Values estimated by a neural network for real and hypothetical materials (not calculations)

[ML-r2SCAN+rVV10] amorphous P70Si30 oxide (remark: a learned potential made the glass): formation energy = -2.4 eV per atom
[ML-r2SCAN] Pt [Fm-3m, cubic], dilute Pd impurity: heat of solution ΔH_sol from the pure element = -0.2 eV
[ML-r2SCAN] Zr [P6₃/mmc, hexagonal], dilute In impurity: heat of solution ΔH_sol from the pure element = -0.9 eV
[ML-r2SCAN] ZrNi2Ge2 [Pmmn]: predicted bandgap energy = 0.0 eV